Si₂RhS₄ (space group #74) | ML-DFT (r2SCAN) | interband imaginary permittivity ε″ at 0.75 eV: 10.5
La₄Ti₇Fe₈Pd (space group #139) | ML-DFT (r2SCAN) | interband imaginary permittivity ε″ at 0.75 eV: 49.6
Sn2Pd3InGa4 (space group P-4m2) | ML-DFT (r2SCAN) | interband imaginary permittivity ε″ at 0.75 eV: 53
La₄In₂PS (space group #10) | ML-r²SCAN+rVV10 | interband imaginary permittivity ε″ at 0.75 eV: 27.8